Estimated by a model fitted to DFT

| formula | symmetry | system | theory | migration barrier [eV] |
|---|---|---|---|---|
| ZnS | F-43m | F migration by the interstitial mechanism, zinc-blende, charge -1 | ML-estimated HSE06 | 1.21 |
| corundum Al2O3 | - | Mo(i) migration, q=+6 | ML-HSE06 | 4.81 |